* P42/mnm ZnF2(100) on P4/nmm SrTiN2(001), fit 2: ML-r2SCAN+rVV10 with HSE06 band edges valence offset (film less substrate) -5.36 eV
* Pb2TeO5 in No. 15: ML-DFT-r2SCAN mean lattice thermal conductivity with one isotope of each element at 300 K by the Boltzmann equation in r2SCAN 1.37 W/(m K)
* CaMnBeP2 in P3m1: ML-r2SCAN+rVV10, quasi-harmonic to first order mean linear thermal expansion at 300 K by r2SCAN 10.8 10⁻⁶/K
* Pb6GaGe7 in R-3: ML-DFT-r2SCAN formation energy 0.14 eV per atom
* LiZn(111)/SrIn2P2(0001) stack: ML-r2SCAN+rVV10 with HSE06 band edges (remark: this method failed a lab check) electron barrier 0.91 eV
* SiCH2 in P3m1: ML-r2SCAN, averaged at 300 K, over all directions mean hole mass 1.52 mₑ
* InBi4Se7 in No. 64: ML-r2SCAN+rVV10 estimated band gap 0.00 eV
* AlAs/Al0.6875Ga0.3125As0.875P0.125 interface (substrate: GaAs(001)): ML-HSE06 with spin–orbit coupling (remark: this method failed a lab check) hole barrier from the first layer into the second -0.14 eV
* (-1 1 1) HfSnTe8MoRh surface in No. 2: ML-DFT-r2SCAN work function 4.95 eV
* RuO2(110)/ZnTe(100): ML-r2SCAN+rVV10 (remark: this method failed a lab check) work of separation 1.03 J/m²
* β-Al1.25In0.5Ga0.25O3/β-In0.5Ga1.5O3 interface (substrate: β-Ga2O3(001)): an ML model of a dielectric-dependent hybrid with spin–orbit coupling (remark: this method failed a lab check) hole barrier from the first layer into the second -0.27 eV
* 1L antimonene/Os(0001) interface: ML-r2SCAN+rVV10 unrelaxed work of separation 1.84 J/m²